Surrogate-model predictions

crystal & system & functional & binding energy (positive if they attract) (Fermi level at the conduction band's bottom) [eV] \\
\hline
4H-SiC & defect pair of a substitutional Au impurity at the C site and a substitutional Y impurity at the C site (Au$_{\mathrm{C}}$–Y$_{\mathrm{C}}$) & ML-predicted hybrid DFT (HSE06) & -0.01 \\